A fitted model's guesses for materials that may not exist (not first-principles results).

We ran ML-r²SCAN on the (100) orthorhombic Be1 C3 V2 surface (C2221, #20) and found that its work function φ is 4.68 eV.
We ran ML-r2SCAN+rVV10 on the CoSi2(110)–1L WS2 interface and found that its work of separation without relaxation is 0.45 J/m2.
When K(110) in contact with RuSi(110) is calculated with ML-r2SCAN+rVV10 (remark: this method failed a lab check), the interfacial work of separation is 1.18 J/m2.
We ran ML-r²SCAN on Al and Pb on each other's sites in Co2AlPb (P4/mmm) (charge: 0) and found that its formation energy of a pair of neighbouring anti-site defects is 0.61 eV.
When rhombohedral Ca3 Cu25 Pt4 Zn2 (R-3m, #166) is calculated with ML-r²SCAN, the estimated energy band gap is 0.00 eV.
We ran ML-r2SCAN+rVV10 with HSE06 band edges on ZrTe3(001) on top of BaMg2Bi2(0001) (remark: this method failed a lab check) and found that its n-type Schottky barrier is 1.12 eV.
We ran ML-HSE on trigonal O5 Rb3 Re1 (P-3, #147) and found that its E_form is -1.74 eV atom⁻¹.
When the (10-11) hexagonal In3 Nb1 Si2 surface (P6/mmm, #191) is calculated with ML-r²SCAN, the γ_surf is 0.51 J/m2.